Surrogate-model predictions

ML-estimated r2SCAN run on HfSiO4, interstitial Co atoms in the +2 charge state, zircon-type finished: migration barrier = 0.62 eV